ML-r²SCAN gives KP3CN2 in Amm2 a B0 of 28.4 GPa. ML-r2SCAN+U predicts that NaY3Al6Si6O21(BO3)3F in R3m has a B0 of 165 GPa. ML-r2SCAN+rVV10 gives Tb2CuAgRu2 in Imma, no. 74 a B0 of 131 GPa. ML-r²SCAN gives Hf4Sc6Zn3TeC5 in P-3m1, no. 164 a B0 of 109 GPa. ML-r²SCAN gives CaCuZn in Imm2, no. 44 a B0 of 57 GPa. ML-r²SCAN gives SCoO3 in P4mm, no. 99 a B0 of 67 GPa. ML-r²SCAN predicts that Sc2Co3IrSi4 in P2221, no. 17 has a B0 of 181 GPa. ML-r²SCAN gives IrPt3Sc4 in P4/mmm, no. 123 a B0 of 161 GPa.